* orthorhombic cesium bismuth chloride CsBi2Cl7 (Cmmm): ML-r2SCAN+rVV10 electron band mass 0.36 m_e
* monoclinic cesium palladium iron chloride CsPdFeCl6 (C2): ML-r2SCAN+U+rVV10 electron band mass 21.2 m_e
* monoclinic C11H21N2O5P (P2_1): ML-r2SCAN+rVV10 electron band mass 8.1 m_e
* cubic palladium platinum chloride Pd2Pt3Cl10 (Fm-3m): ML-r2SCAN+rVV10 electron band mass 1.25 m_e